Q: What does ML-r2SCAN+rVV10 give for AgBiMgCl6 [P-421m]?
A: The hole eff. mass (ab plane) is 2.5 m_0.

Task: estimate the ML-r2SCAN+rVV10 result for ZnInSeBr [P-4m2].
Answer: hole eff. mass (ab plane) 0.6 m_0

Q: What does ML-r2SCAN give for Fe2 O5 Re1 [I4/m]?
A: The hole eff. mass (ab plane) is 6 m_0.

Task: estimate the ML-r2SCAN result for K3 Na1 O8 Os2 [P-3m1].
Answer: hole eff. mass (ab plane) 13 m_0